Values estimated by a neural network:

crystal, space group, method, result
CaUCrPO10, #2, ML-r2SCAN+U, mean electron mass 20.7 electron masses
amorphous Si53Y27La20 oxynitride with 19% N, -, an ML model of a learned potential, density 4.24 g/cm³